None of the values below was calculated or measured; each is a machine-learned estimate of what the named method would yield. Some random noise has been added.

Next is one Pd atom in an interstitial position and Se at a site normally held by O on neighbouring sites in anatase TiO2, where ML-predicted HSE06 puts the neutral-pair binding energy (positive when the pair is more stable than its separate neutral parts) at about 0.67 eV.
Going by ML-predicted r2SCAN, the segregation energy (best interface site versus semiconductor bulk, negative values favour pile-up) for interstitial vanadium placed at the PdH (relaxed from COD 1539199)-on-Si(111) interface (remark: an idealized interface) should be -2.6 eV.
Question: For the Ir(111)/ZrO2(001) (baddeleyite structure) interface with B at an areal density of 8.7 nm^-2 (remark: not checked against measurements), what is the relaxed work of separation (impurity left on the energetically preferred surface) in ML-predicted r2SCAN? Answer: about 1.9 J/m2.
ML-predicted HSE06 binding energy for H substituting for Se adjacent to substitutional Zn on the Mo site in monolayer MoSe2 (remark: all defects neutral): 1.5 eV.
When the Al/Si(001) interface with one Hf atom in an interstitial position (remark: an idealized interface) is treated with ML-predicted r2SCAN, the segregation energy (dopant energy at the best interface site minus that inside the semiconductor) is -2.2 eV.
ML-predicted r2SCAN best-site segregation energy for interstitial Cu at the interface that Si(110) forms with PtGe2 (remark: an idealized interface): about -1.5 eV.
ML-predicted r2SCAN predicts the relaxed film-substrate work of separation for CuAu(101) on 4H-type SiC(10-10) with Cr at 6.5 atoms per nm² where the two meet (remark: not checked against measurements) to be about 2.1 J/m2.
In ML-predicted r2SCAN+rVV10, the work of separation (relaxed separated slabs minus the joined interface, per unit area, with the impurity on its preferred side) associated with Pb(001)/caesium chloride-type RuSi(110) with H at an areal density of 10.5 nm^-2 between film and substrate (remark: this method has passed no lab check, and failed one on pairs that react) is 0.65 J/m2.
In this work, the impurity-modified work of separation for a film of Au(111) on W2C(111) (ζ-Fe2N structure) with Zr at 0.62 monolayer coverage at the interface (remark: not checked against measurements) at the ML-predicted r2SCAN level is 3.5 J/m2.
Using ML-predicted HSE06, we find that the interstitial trapping energy for the Cr_i defect trapped by the vacancy-dopant cluster Bi3V in Si (remark: all defects neutral) is 1.1 eV.
ML-predicted r2SCAN predicts the work of separation (relaxed, with the impurity staying on whichever surface gives the lower energy) for Al(111) on tetragonal zirconia-type HfO2(101) with 0.43 ML of N trapped beneath the film (remark: not checked against measurements) to be about 1.7 J/m².
The defect-pair binding energy (all species neutral, positive for attraction) obtained with ML-predicted HSE06 for the La_Si substitutional defect next to a substitutional Co atom in Si is about 1.99 eV.
Applied to the vacancy-dopant cluster Be2SbV in silicon, ML-predicted HSE06 gives the full dissociation energy (cost of separating the cluster into a vacancy and individual dopants, all neutral) as 5.1 eV.
